ML estimates for possibly hypothetical materials (not calculations):

When NH₄TiBO₄ (#2) is calculated with ML-DFT-r2SCAN, the shear modulus μ is 30.8 GPa.
We ran ML-r2SCAN+rVV10 on NaYbS₂ (#166) and found that its shear modulus μ is 32.4 GPa.
We ran ML-DFT-r2SCAN on Cu₆MnNbSe₈ (#216) and found that its shear modulus μ is 20.1 GPa.
When Zn₅Co₄Ir (#123) is calculated with ML-DFT-r2SCAN, the shear modulus μ is 71 GPa.